Estimated by a model fitted to DFT

ML-predicted HSE06 run on α-quartz SiO2, Li on Si's site next to Mg on Si's site finished: reaction energy gain for Li_Si(0) + Mg_Si(-1) → Li_Si–Mg_Si(-1) = 3.39 eV
ML-estimated HSE06 run on α-Al2O3, nearest-neighbor pair of Mg replacing an Al atom and substitutional Mg on the Al sublattice finished: binding energy associated with Mg_Al(0) + Mg_Al(+1) → Mg_Al–Mg_Al(+1) = 0.51 eV
ML-estimated HSE06 run on quartz-type GeO2, complex of sulfur at an oxygen site and a chromium atom at an interstitial site finished: neutral-state association energy = 0.46 eV
surrogate r2SCAN run on In2O3 (Ia-3), +1 state of Al on interstitial sites, bixbyite finished: energy barrier for diffusion (excluding formation) = 1.39 eV
ML-predicted HSE06 run on zircon-type HfSiO4, V_Hf vacancy next to an O vacancy finished: binding energy (positive if they attract) (Fermi level at the valence band's top) = 0.74 eV
ML-predicted HSE06 run on zinc-blende ZnTe, Br_Te substitution paired with a Cu atom at an interstitial site finished: binding energy for all-neutral constituents = 1.19 eV
surrogate HSE06 run on monoclinic HfO2, substitutional Mo on the Hf site and Te on the O sublattice side by side finished: binding energy associated with Mo_Hf(-1) + Te_O(0) → Mo_Hf–Te_O(-1) = 1.08 eV
ML-estimated HSE06 run on h-BN, Na substituting for B paired with a vacancy on the B site finished: charge-neutral pair binding energy = 4.54 eV